Cd3Ga2As2Te2S in Cm, monoclinic was studied in ML-DD-r²SCANH with spin-orbit coupling, where its predicted bandgap equals 1.1 eV.

LaMg(111) [Pm-3m] deposited on BaMg2Bi2(0001) [P-3m1] was studied in ML-r²SCAN+rVV10 with HSE06 band edges (remark: this method failed a lab check), where its n-type barrier height equals 0.2 eV.

Within ML-DFT (r2SCAN), Ba3Rh4Mg7 in Immm, orthorhombic is found to have a bulk modulus B of 45 GPa.

a Nb4O5(100) [P4_2/nmc]/AgCuS(010) [Cmcm] junction, coincidence cell 2 was studied in ML-r²SCAN+rVV10 (remark: this method failed a lab check), where its work of interfacial separation equals 2.4 J/m².

Al3Sc(111) on Ti-ended PbTiO3(100) (tetragonal perovskite structure) was studied in ML-r²SCAN+rVV10 (remark: this method failed a lab check), where its work of separation (WoS) equals 1.5 J/m².

Within ML-hybrid DFT (HSE06), Rb3(B12H12)Cl in R-3m, rhombohedral is found to have a predicted bandgap of 6.4 eV.

RbTa2O5F in Pna2_1, orthorhombic was studied in ML-DFT (r2SCAN), where its predicted bandgap equals 3.9 eV.

The (100) face of Y12Ni6Bi in Im-3, cubic was studied in ML-DFT (r2SCAN), where its WF equals 3.1 eV.

Within ML-DFT-PBEsol, Na5InC12(BH4)2 in P21/m is found to have a room-temperature resistivity of 15 μΩ cm.

the interface between crystalline W3TaC4 and a-Al2O3 was studied in ML-DFT (r2SCAN) (remark: a learned potential made the glass; this method failed a lab check), where its metal gate effective work function equals 4.0 eV.

Within ML-DFT-PBEsol, KCuS2 in I-42d, tetragonal is found to have a bulk modulus B of 36 GPa.

The (001) face of BaSr2BeO4 in Cmcm, orthorhombic (from the bulk band edges) was studied in ML-hybrid DFT (HSE06), where its E_vac − E_VBM equals 4.6 eV.

Within ML-hybrid DFT (HSE06), Ag2CdGeS4 in Pc, monoclinic is found to have a high-frequency dielectric constant of 5.7.

ZrTiZn2 in P4/mmm, tetragonal was studied in ML-DFT (r2SCAN), where its plasma energy equals 2.3 eV.

Within ML-r²SCAN+rVV10, TaBe28Te23Se7 in R3, rhombohedral is found to have a heat of formation of -0.5 eV per atom.

Within ML-hybrid DFT (HSE06), Ca5Hf2N6 in P-1, triclinic is found to have a predicted bandgap of 2.4 eV.